Nd<sub>4</sub>NiPt<sub>3</sub>Se<sub>12</sub> (R-3m) was studied in ML-r²SCAN, where its shear modulus equals 25 GPa.